Estimated by a model fitted to DFT

Formula	Theory	Remark	Interfacial work of separation [J/m²]
Si(100) grown on Na<sub>3</sub>AgO<sub>2</sub>(001)	estimated r2SCAN+rVV10	-	1.44
Ti<sub>6</sub>Ge<sub>5</sub>(010) grown on KCl(110)	estimated r2SCAN+rVV10	this method failed a lab check: work of separation	0.59
Fe<sub>3</sub>C(110) grown on Ir<sub>3</sub>Ge<sub>7</sub>(100)	estimated r2SCAN+rVV10	-	3.17
Ru(10-11) grown on Al<sub>2</sub>Ge<sub>2</sub>O<sub>7</sub>(11-1)	estimated r2SCAN+rVV10	this method failed a lab check: work of separation	1.27
AuSn(0001) grown on Ga(001)	estimated r2SCAN+rVV10	-	1.99
Pt<sub>3</sub>Ge(112) grown on hexagonal Si<sub>3</sub>N<sub>4</sub>(10-10)	estimated r2SCAN+rVV10	this method failed a lab check: work of separation	2.55
P-43m Cu3TaSe4(110) on R-3m KNdTe2(10-14)	estimated r2SCAN+rVV10	-	0.61
Fd-3m PrPt2(111) on Fd-3m ZrW2(111)	estimated r2SCAN+rVV10	-	4.89
Cu(110) grown on CaI<sub>2</sub>(0001)	estimated r2SCAN+rVV10	this method failed a lab check: work of separation	0.37
Fm-3m ErSb(100) on Pnma Nb2C(201)	estimated r2SCAN+rVV10	-	2.37
NiSi(001) grown on TiSe(10-10)	estimated r2SCAN+rVV10	-	1.47
YSF(10-10) grown on ThOTe(001)	estimated r2SCAN+rVV10	-	0.31